{"formula": "Cu3Ru on amorphous ZrO2", "xc": "ML-DFT (r2SCAN)", "remark": "a learned potential made the glass; this method failed a lab check", "Φ_m,eff [eV]": 4.12}
{"formula": "Br10CdSbSr3Tl3", "sg": "C2/c, No. 15", "xc": "ML-r²SCAN, without spin-orbit coupling, over all directions", "m_e* [mₑ]": 0.72}
{"formula": "MoNiO6Pd", "sg": "C2/m, No. 12", "xc": "ML-r²SCAN+U", "effective mass of a hole (m*_h) [mₑ]": 3.04}
{"formula": "NaSb2", "sg": "P21/c, No. 14", "xc": "ML-r²SCAN+rVV10", "ΔH_f [eV atom⁻¹]": -0.29}
{"formula": "FeNiPt2", "sg": "P4/mmm, No. 123", "case": "Fe/Ni site exchange, charge: 0", "xc": "ML-DFT (r2SCAN)", "site-exchange energy for two neighboring atoms [eV]": 0.44}
{"formula": "YMnAsO", "sg": "P43", "xc": "ML-r²SCAN and HSE06", "static ε_r": 17.9}
{"formula": "At3NbZr3", "sg": "P-3m1, No. 164", "xc": "ML-DFT (r2SCAN)", "intrinsic resistivity at 300 K [uOhm cm]": 89}
{"formula": "a-Bi0.6P0.4O1.16N0.5/GaN interface", "xc": "ML-r²SCAN with hybrid band edges", "remark": "a learned potential made the glass; this method failed a lab check", "band offset CBM(Bi0.6P0.4O1.16N0.5) − CBM(GaN) [eV]": 0.95}
{"formula": "Pt(111) contact to Rb2PtS2(011)", "xc": "ML-r²SCAN+rVV10 with HSE06 band edges", "remark": "this method failed a lab check", "n-type barrier height [eV]": 1.31}
{"formula": "Ni2TiRe2TeO14", "sg": "P3", "xc": "ML-r²SCAN+U", "remark": "without LO-TO splitting", "top zone-centre optical mode [1/cm]": 981}
{"formula": "CaWO4(001)/CaZn2As2(0001) stack", "xc": "ML-r²SCAN+rVV10 with HSE06 band edges", "band offset VBM(CaWO4) − VBM(CaZn2As2) [eV]": -4.65}
{"formula": "HfSc2Co3", "sg": "Cmcm", "case": "(010) surface", "xc": "ML-DFT (r2SCAN)", "workfunction [eV]": 3.36}
{"formula": "SrTiO3/NaNb0.75Sb0.25O3 heterostructure, pseudomorphic on YInO3(001)", "xc": "an ML model of a dielectric-dependent hybrid + SOC", "remark": "this method failed a lab check", "band offset CBM(NaNb0.75Sb0.25O3) − CBM(SrTiO3) [eV]": -0.34}
{"formula": "Au7Zn", "sg": "Fm-3m, No. 225", "xc": "ML-DFT (r2SCAN)", "plasma frequency ω_p [eV]": 7.83}
{"formula": "MgNi2PtSn4Ta", "sg": "P-4m2, No. 115", "case": "Mg/Sn site exchange, charge: 0", "xc": "ML-DFT (r2SCAN)", "site-exchange energy for two neighboring atoms [eV]": 0.77}
{"formula": "AlO3Tl", "sg": "R3c, No. 161", "case": "Al/Tl site exchange, charge: 0", "xc": "ML-DFT (r2SCAN)", "site-exchange energy for two neighboring atoms [eV]": 1.50}
{"formula": "Tc3Ge", "sg": "C2/m", "xc": "ML-DFT (r2SCAN)", "predicted band gap [eV]": 0.00}
{"formula": "amorphous AlBiOx (Al:Bi = 68:32)", "xc": "ML-r²SCAN+rVV10", "remark": "a learned potential made the glass", "mass density [g cm⁻³]": 5.49}
{"formula": "AuTi5Zn4", "sg": "P4/mmm, No. 123", "xc": "ML-DFT (r2SCAN)", "plasma frequency ω_p [eV]": 3.38}
{"formula": "Ge4O25Re2V4", "sg": "P-1, No. 2", "xc": "ML-r²SCAN, quasi-harmonic to first order", "mean linear thermal expansion coefficient at 300 K from r2SCAN [ppm/K]": 10.9}
{"formula": "single-layer HfS2 contacted by RuAl(110)", "xc": "ML-r²SCAN+rVV10 with HSE06 band edges", "remark": "this method failed a lab check", "n-type barrier height [eV]": 0.46}
{"formula": "Ag2CdS2Se2Te", "sg": "C2, No. 5", "case": "at T = 300 K", "xc": "ML-DFT (r2SCAN)", "isotope-pure lattice thermal conductivity (LTC) [W m-1 K-1]": 0.43}
{"formula": "N-terminated diamond(001)–VSb2 interface", "xc": "ML-DFT (r2SCAN)", "interface energy E_int [J m-2]": 3.26}
{"formula": "ordered Hg0.125Zn0.875Te", "sg": "F-43m, No. 216", "case": "Zn vacancy hopping, ion charge: 2, path: the easiest", "xc": "ML-r²SCAN+rVV10 on a learned potential's paths", "diffusion energy barrier [eV]": 1.30}
{"formula": "Sr3Zr3Co2F23", "sg": "C2/c", "xc": "ML-r²SCAN+U", "m_e* [mₑ]": 48}
{"formula": "ordered Mg0.4Cd0.6Se", "sg": "I-4m2, No. 119", "case": "Sr dopant on a Mg site (Sr_Mg)", "xc": "ML-r²SCAN+rVV10 with HSE06 band edges", "remark": "further charges may be stable", "(+/0) defect level above the top of the valence band [eV]": 0.09}
{"formula": "FeIn3MnMoO9", "sg": "R-3, No. 148", "xc": "ML-hybrid DFT (HSE06)", "predicted band gap [eV]": 1.31}
{"formula": "Ba3Y2Ag2O5Te2", "sg": "Cmc21", "xc": "ML-r²SCAN+rVV10", "predicted band gap [eV]": 2.00}
{"formula": "GdPb3S6Se14Tl7U3", "sg": "P1, No. 1", "xc": "ML-hybrid DFT (HSE06)", "predicted band gap [eV]": 1.03}
{"formula": "MgPo2", "sg": "Pnnm, No. 58", "xc": "ML-evGW0", "predicted band gap [eV]": 0.88}
{"formula": "ZnTe(001)–CuS2 interface", "xc": "ML-r²SCAN with HSE06 band edges", "remark": "this method failed a lab check", "n-type barrier height [eV]": 1.57}
{"formula": "amorphous boron germanium oxynitride (B0.9Ge0.1O0.979N0.381)", "xc": "ML-r²SCAN+rVV10", "remark": "a learned potential made the glass", "E [GPa]": 58}